Rough figures, taken from calculations and perturbed at random.

The short answer is that the approximate r2SCAN shift of ΔE_v and ΔE_c (Si − Si0.75Ge0.25) for Pb substituting for Ge or Si at the Si/Si0.75Ge0.25(001) interface (2D concentration of 1.66×10¹⁴ atoms per cm²) (remark: the alloy is an ordered stand-in) is about 0.01 eV.
Approximate r2SCAN+rVV10 with HSE06 band edges valence band discontinuity ΔE_v (positive if higher in CdS) for the cubic CdS (110)/tetragonal HfO2 (100) interface: 1.58 eV.
For reference, the approximate r2SCAN E(solute at interface) − E(solute in bulk Si0.75Ge0.25) for Si0.75Ge0.25 on (110) Si with Sb substitution for either Ge or Si at the interface (2D concentration of 0.6×10¹⁴ atoms per cm²) (remark: the alloy is an ordered stand-in) is about 0.06 eV.
Using approximate r2SCAN, we find that the upper-bound migration barrier for 3D percolation for H_i diffusion in wurtzite aluminum nitride (q = +1) is 1.0 eV.
Within approximate r2SCAN+rVV10, the W_sep for cubic GaP (110) deposited on cubic Y2O3 (110) comes to about 1.2 J/m^2.
The entry for monolayer antimonene on Bi(0001) (remark: this method failed a lab check: a barrier's change between two contacts, against spectra) records the approximate r2SCAN+rVV10 with HSE06 band edges barrier height Φ_Bp as about 0.67 eV.
For a Ti dopant on an Al site (TiAl) in wurtzite aluminum nitride (#186), the (+/0) charge transition level above the VBM expected from approximate PBE0 is about 3.87 eV.
Approximate r2SCAN+rVV10 with HSE06 band edges | the MoTeS/MoS2 vdW heterojunction (remark: this method failed a lab check: barrier for holes) | valence band discontinuity ΔE_v (positive if higher in MoS2) | about 0.0 eV
With exchange and correlation described by approximate r2SCAN, the lowest calculated energy vs. the NN pair (charge -2, separation 4.64 Å) for a complex of a N dopant on an O site and a Sr dopant on a La site (NO–SrLa) in rhombohedral perovskite lanthanum aluminate is about -0.2 eV.
What does approximate r2SCAN+rVV10 with HSE06 band edges give for the conduction band discontinuity ΔE_c (positive if higher in GaSb) of the cubic GaSb (110)/cubic Cu3TaTe4 (110) interface? about -0.42 eV.
